Q: What does ML-DFT (r2SCAN) give for ZrRb3BH10 (space group P2_1)?
A: The speed of longitudinal sound waves is 3.3 km s⁻¹.

Q: What does ML-DFT (r2SCAN) give for ZnRuSr (space group P4/nmm)?
A: The Ranganathan–Ostoja-Starzewski anisotropy index is 2.6.

Q: What does ML-DFT (r2SCAN) give for Cu2Co2Sc3Y11Te2 (space group F-43m)?
A: The product of electrical resistivity ρ and carrier mean free path λ is 54 ×10⁻¹⁶ Ω m².

Task: estimate the ML-r2SCAN+rVV10 result for Zn5Cr4ZrGe2 (space group Imma).
Answer: density of states at the Fermi level 0.32 per eV per atom

Q: What does ML-DFT (r2SCAN) give for Na2Ge3P3 (space group C2/m) (for T = 300 K)?
A: The median heat-carrier MFP is 13 nm.

Q: What does ML-r2SCAN+U give for W3RhIr2Sn3O18 (space group C2/c)?
A: The vibrational Helmholtz free energy at 100 K is 67 meV atom⁻¹.

Task: estimate the ML-DFT (r2SCAN) result for CuFeLa2Si (space group P4/mmm).
Answer: fractional change in magnetic moment per fractional change in volume 1.3

Q: What does ML-HSE06 + SOC give for the In0.125Al0.1875Ga0.6875Sb/InP0.125As0.875 heterojunction, (001) orientation, at the in-plane lattice constant of In0.875Al0.125As?
A: The predicted band gap Eg of the first layer is 0.8 eV.